About these data: all values are estimated by a machine-learned model of the named method and are neither calculated nor measured. Some random noise has been added.

Turning to the NiAl(110)/LiAlO₂(100) (γ-LiAlO2 type) junction incorporating boron at a dose of 5.5e14 cm^-2 (remark: not checked against measurements), the ML-estimated r²SCAN work of separation (relaxed separated slabs minus the joined interface, per unit area, with the impurity on its preferred side) amounts to 0.4 J m-2.
We report the ML-estimated r²SCAN relaxed film-substrate work of separation for the interface between Ag(111) and Mo-terminated Mo₂B(001) (CuAl2 type) containing 4.4 atoms/nm² of nitrogen (remark: not checked against measurements) as 1.4 J m-2.
According to ML-estimated r²SCAN, the separation energy per unit area (after relaxation, impurity kept on the side that minimizes the energy) for an interface holding boron impurities at 1.2e15 cm⁻² between Au(111) and YVO₄(100) (zircon type) (remark: not checked against measurements) equals 0.2 J m-2.
Next is TiN(001) on HfSi(111) (FeB type) with 12.4 boron atoms per square nanometre trapped beneath the film (remark: this method has passed no lab check, and failed one on pairs that react), where ML-estimated r²SCAN+rVV10 puts the relaxed separation work (lower of the values for leaving the impurity on the film or on the substrate) at 1.61 J m-2.
ML-estimated r²SCAN | Ni(111) on TaN(001) (rock salt structure) with 4.2e14 atoms/cm² of nitrogen between them (remark: not checked against measurements) | relaxed separation work | 3.3 J m-2
Entry for Au(111)/PdCoO₂(011̄2) (delafossite type) with 11.6 atoms/nm² of fluorine between film and substrate (remark: not checked against measurements): ML-estimated r²SCAN relaxed film-substrate work of separation = 1.42 J m-2.
Entry for W(110) bonded to NbB(010) (CrB type) with 6.0 atoms of chlorine per square nanometre in between (remark: not checked against measurements): ML-estimated r²SCAN work of separation = 0.29 J m-2.
Note on Ta(110) bonded to AlF₃(011̄2) (rhombohedral trifluoride type) with sulfur impurities at 4.2e14 cm⁻² in between (remark: not checked against measurements): relaxed separation work with ML-estimated r²SCAN is 0.53 J m-2.
The predicted work of separation after relaxation for Pb(111) in contact with NaCl(110) (rock salt type) across an interface containing a sheet density of 1.8e14 hydrogen atoms per cm² (remark: this method failed a lab check: a work of adhesion's change between two substrates), using ML-estimated r²SCAN+rVV10, is about 0.42 J m-2.
The relaxed separation work for the Fe(110)/O-terminated PdCoO₂(0001) (delafossite type) interface with silicon impurities at 5.8e14 cm⁻² (remark: not checked against measurements), according to ML-estimated r²SCAN, is 2.76 J m-2.
For Ir(111) bonded to CeO₂(111) (fluorite type) with 4.5e14 atoms/cm² of oxygen in between (remark: this method failed a lab check: a work of adhesion's change between two substrates), the relaxed interfacial work of separation expected from ML-estimated r²SCAN+rVV10 is 1.0 J m-2.
For Zn(0001) on NbB(111) (CrB type) with 4.9 chlorine atoms per square nanometre trapped beneath the film (remark: not checked against measurements), ML-estimated r²SCAN gives the work of separation after relaxation as about 0.29 J m-2.
Estimated interfacial work of separation for the interface between Au(111) and Co-terminated CoSi(111) (FeSi type) containing 7.0e14 atoms/cm² of hydrogen (remark: this method has passed no lab check, and failed one on pairs that react) (ML-estimated r²SCAN+rVV10): 1.7 J m-2.
The work of separation (relaxed, with the impurity staying on whichever surface gives the lower energy) obtained with ML-estimated r²SCAN+rVV10 for CoAl(110) on B-terminated ScB₂(0001) (aluminium diboride type) with 12.9 atoms of boron per square nanometre trapped beneath the film (remark: this method has passed no lab check, and failed one on pairs that react) is about 3.20 J m-2.
The entry for Sb(0001) on GaN(112̄0) (wurtzite type) with 1.00 ML of hydrogen between them (remark: this method failed its lab check) records the ML-estimated r²SCAN+rVV10 relaxed work of adhesion as 0.45 J m-2.
ML-estimated r²SCAN+rVV10 puts the relaxed work of separation (impurity left on the energetically preferred surface) for V(110)/Ti₅Si₃(101̄0) (Mn5Si3 type) with fluorine at 1/3 monolayer coverage between film and substrate (remark: this method has passed no lab check, and failed one on pairs that react) at 2.71 J m-2.
For the interface between Sn(100) and W-terminated WC(0001) (tungsten carbide type) containing magnesium at 1.00 monolayer coverage (remark: not checked against measurements), we find the ML-estimated r²SCAN film-substrate work of separation (including relaxation, with the impurity remaining on the surface where it is more stable) to be about 1.6 J m-2.
